Estimated by a model fitted to DFT

| compound | theory | remark | W<sub>sep</sub> [J m⁻²] |
|---|---|---|---|
| cubic PtAl(110)/bcc Mo(100) interface | surrogate r²SCAN+rVV10 | - | 4.1 |
| Fm-3m Pt(111) on F-43m InSb(110) | surrogate r²SCAN+rVV10 | this method failed a lab check: work of separation | 2.27 |